Approximate values from a learned model for real and hypothetical materials (not simulated directly)

CoRuGaGe [F-43m], (110) surface plane; ML-r2SCAN; surface energy 1.20 J/m²
Zn2GeO4 [Imma], Ge vacancy; ML-r2SCAN with HSE06 band edges (remark: further charges may be stable); transition level above valence band (+1/0) 0.74 eV
InHfF5 [Immm]; ML-r2SCAN; bulk modulus 43.0 GPa
La4YSe5 [I4/mmm]; ML-r2SCAN; estimated band gap 0.00 eV
HfZr3O8 [I-42m], interstitial H, in the growth that favours it most; ML-r2SCAN with HSE06 band edges (remark: further charges may be stable); formation energy with Fermi level in mid gap 1.14 eV
crystalline Nb3MoN4 on amorphous SiO2; ML-r2SCAN (remark: a learned potential made the glass; this method failed a lab check); effective work function 3.76 eV
amorphous Al75B25 oxynitride with 51% N; ML-r2SCAN with HSE06's shift (remark: a learned potential made the glass; this method failed a lab check); estimated Tauc gap 4.65 eV
AuRbCl4 bilayer; ML-r2SCAN+rVV10 (remark: this method failed a lab check); work of separation 0.221 J/m²
a-In–Si–Te–Se (5 at.% In, 30 at.% Si, 51 at.% Te and 14 at.% Se); ML-r2SCAN+rVV10 (remark: a learned potential made the glass); density 4.29 g/cm³
SrPd7Ga2P2 [C2/m]; ML-r2SCAN; formation energy -0.68 eV per atom
PbCdO3 [Fd-3m]; ML-r2SCAN; bulk modulus 139 GPa
BaHfBN3 [Cm], (111) surface plane; an ML model of the study of adsorption in HSE06+D4 (starting from r2SCAN's structures); adsorption energy of S by HSE06+D4 -1.45 eV
TlCdF3 [Pm-3m]; ML-r2SCAN; mean linear thermal expansion at 300 K 19.2 ppm/K
ordered ScGa3Sb3.5P0.5 [P-4m2], Sb monovacancy; ML-r2SCAN+rVV10 with HSE06 band edges (remark: further charges may be stable); transition level above valence band (+1/0) 0.27 eV
K4CdSbAs [R3m], interstitial As; ML-HSE06 (remark: further charges may be stable); transition level above valence band (0/-1) 0.82 eV
a-NaAlSiOx (Na:Al:Si = 36:35:29); ML-r2SCAN+rVV10 (remark: a learned potential made the glass); Young's modulus 66 GPa